Surrogate-model predictions

* monoclinic HfO2, Ta_Hf-Be_i complex: surrogate HSE06 (remark: shallow levels aren't counted) ε(-1/-2) referenced to the valence band edge 5.59 eV